These calculated values have been blurred a little, so none is exact

4H-SiC, Be on Si's site next to O on C's site; approximate HSE06; defect-pair binding energy for Be_Si(-2) + O_C(+2) → Be_Si–O_C(0) 3.75 eV
wurtzite GaN, single B atom replacing Ga next to the Li_Ga substitutional defect; approximate HSE06 (remark: the host may rearrange around B_Ga–Li_Ga(+1)); charge-conserving binding energy for B_Ga(0) + Li_Ga(+1) → B_Ga–Li_Ga(+1) 0.88 eV